crystal & symmetry & theory & ε″ (interband, 1 eV) \\
\hline
CoTa8 & I4/mmm & ML-DFT-r2SCAN & 44.8 \\
Rh$_4$Cu$_5$ & I4/mmm & ML-DFT-r2SCAN & 65 \\